Surrogate-model predictions for materials that may not exist (not simulated directly).

* AlCaBO4 [Pnma], B_Ca + Ca_B antisite pair, charge: 0: ML-r2SCAN ΔE for site exchange of a nearby atom pair 4.87 eV
* Sr7Zr(LaO3)6 [R-3], Sr and Zr on each other's sites, charge: 0: ML-r2SCAN ΔE for site exchange of a nearby atom pair 1.32 eV
* CuAg2PSe4 [I-4], Ag_Cu + Cu_Ag antisite pair, charge: 0: ML-r2SCAN ΔE for site exchange of a nearby atom pair 0.15 eV
* SnMg4B2 [I4/mmm], Sn_Mg + Mg_Sn antisite pair, charge: 0: ML-r2SCAN ΔE for site exchange of a nearby atom pair 1.54 eV
* Mg4AuSn [Pnma], Mg and Sn on each other's sites, charge: 0: ML-r2SCAN ΔE for site exchange of a nearby atom pair 1.08 eV
* ZnCuRhNi [F-43m], Cu_Ni + Ni_Cu antisite pair, charge: 0: ML-r2SCAN ΔE for site exchange of a nearby atom pair -0.24 eV
* Pd3Nb [I4/mmm], Nb_Pd + Pd_Nb antisite pair, charge: 0: ML-r2SCAN ΔE for site exchange of a nearby atom pair 1.82 eV
* Co2TiB4 [Immm], Ti_Co + Co_Ti antisite pair, charge: 0: ML-r2SCAN ΔE for site exchange of a nearby atom pair 2.53 eV
* TlK2O4 [I41/a], Tl and K on each other's sites, charge: 0: ML-r2SCAN ΔE for site exchange of a nearby atom pair 1.54 eV
* Fe4Mn2BaO11 [Cc], Ba_Mn + Mn_Ba antisite pair, charge: 0: ML-r2SCAN+U ΔE for site exchange of a nearby atom pair 6.09 eV
* Al3MnGe [Cmcm], Mn_Ge + Ge_Mn antisite pair, charge: 0: ML-r2SCAN ΔE for site exchange of a nearby atom pair 1.38 eV
* ordered Mg0.5Cd0.5Se [R3m], Mg_Cd + Cd_Mg antisite pair, charge: 0: ML-r2SCAN+rVV10 ΔE for site exchange of a nearby atom pair -0.04 eV
* MnCrSi4 [F222], Cr_Si + Si_Cr antisite pair, charge: 0: ML-r2SCAN ΔE for site exchange of a nearby atom pair 3.00 eV
* Ga2Mo2Nb [P321], Mo_Ga + Ga_Mo antisite pair, charge: 0: ML-r2SCAN ΔE for site exchange of a nearby atom pair 1.45 eV
* Fe4MnTi5 [P4/mmm], Mn_Ti + Ti_Mn antisite pair, charge: 0: ML-r2SCAN ΔE for site exchange of a nearby atom pair 0.82 eV
* Ga3Te2 [R-3m], Ga_Te + Te_Ga antisite pair, charge: 0: ML-r2SCAN+rVV10 ΔE for site exchange of a nearby atom pair 1.30 eV